ML-r2SCAN+U+rVV10 predicts that Gd2W2Br2O7 in #12 has a me* of 4 m₀. ML-r2SCAN+U gives NaCuVO4 in #62 a bulk modulus B of 82 GPa. ML-r2SCAN+U gives Ca2CoWO6 in #146 a shear modulus μ of 57 GPa. ML-DFT-r2SCAN predicts that amorphous Te0.77Ti0.23OxNy (N/(N+O) = 0.32) (remark: a learned potential made the glass) has a predicted Eg (with band tails) of 1.8 eV. ML-DFT-r2SCAN predicts that amorphous Si0.42Ga0.27Sn0.2In0.11O1.81 (remark: a learned potential made the glass) has a static relative permittivity of 8. ML-r2SCAN+rVV10 predicts that C7H14ClN10NdO6 in P-1 has an effective mass of holes of 16 m₀. ML-DFT-HSE06 gives Sr2GaTiS5 in #36 a predicted Eg of 2.2 eV. ML-DFT-r2SCAN gives the (210) surface plane of Li4Be3CdIn4O12 in #62 a surface energy σ of 1.2 J m⁻².